Values estimated by a neural network for possibly hypothetical materials (not calculations)

ML-r2SCAN+rVV10 run on CdS2O3·2H2O (P21/c) finished: hole mass = 5.6 m_e